Surrogate-model predictions

Compound  Method  Remark  Interfacial work of separation [J m⁻²]
HoRh(110) [Pm-3m]/SiO2(10-11) [P3_221]  ML-estimated r2SCAN+rVV10  this method failed a lab check: work of separation  3.17